Values estimated by a neural network (not simulated directly)

[ML-r2SCAN+rVV10] glassy 63.4SrO-24.2La2O3-12.4MgO (mol%) (remark: a learned potential made the glass): E-modulus = 61 GPa
[ML-r2SCAN+U] Ca8AlCr7F40 (P-1) (remark: without LO-TO splitting): highest phonon wavenumber at q = 0 (without LO–TO splitting) = 659 cm-1
[ML-r2SCAN+rVV10] Ir (111)/Mo-terminated CuAl2-structured Mo2B (001) interface (remark: this method failed a lab check): ideal work of separation (W_sep) = 6.03 J m-2
[ML-r2SCAN+U] MnCr2F8 (I-42m), (001) surface, from the bulk band edges: ionization potential (IP) = 7.51 eV
[ML-HSE06 + SOC] InGaAs (62.5% In)/GaAs heterojunction, (001) orientation, at the in-plane lattice constant of InP (remark: this method failed a lab check): valence band offset ΔEv (positive if lower in GaAs) = -0.13 eV
[ML-r2SCAN] RhSnSbO6 (P4_2nm), neutral vacancy on the Sb sublattice, Sb-rich: formation energy = 9.18 eV
[ML-r2SCAN] LuB2 on InGaAs2(001): specific interface energy γi = 0.68 J m-2
[ML-HSE06 + SOC] Al0.25Ga0.75As0.3125P0.6875/In0.0625Ga0.9375P on GaAs0.0625P0.9375(110) (remark: this method failed a lab check): valence band offset ΔEv (positive if lower in In0.0625Ga0.9375P) = 0.10 eV
[ML-r2SCAN with HSE06's shift] glassy Hf0.5Zr0.5O1.581N0.279 (remark: a learned potential made the glass; this method failed a lab check): estimated Eg (Tauc) = 3.89 eV
[ML-r2SCAN+rVV10] C2H8N8Te6 (P-1): average electron effective mass = 0.64 m₀
[ML-HSE06] Rb2Hg(SeO3)2 (C2/m): estimated band gap Eg = 3.82 eV
[ML-r2SCAN] a-SiO2/a-HfO2 interface with Th–Rb oxide interlayer (cation ratio 75:25) (remark: a learned potential made the glass; this method failed a lab check; the HfO2 is largely crystalline): shift in threshold voltage = -0.840 V
[ML-r2SCAN] Ag2Au2Sn (P4/mbm): intraband plasma frequency = 6.33 eV
[ML-r2SCAN+rVV10 with HSE06 band edges] Ag (111) (Fm-3m)/CuFeO2 (11-20) (R-3m) (remark: this method failed a lab check): electron injection barrier = 0.84 eV
[an ML model of a dielectric-dependent hybrid + SOC] β-AlGaO3/β-Al0.5In0.5GaO3 heterojunction, (010) orientation, at the in-plane lattice constant of β-Al0.75In0.25GaO3 (remark: this method failed a lab check): valence band offset ΔEv (positive if lower in β-Al0.5In0.5GaO3) = -0.23 eV
[ML-r2SCAN] NbTaSi (P4/nmm), Ta and Nb on each other's sites, charge: 0: formation energy of a close antisite pair = 0.11 eV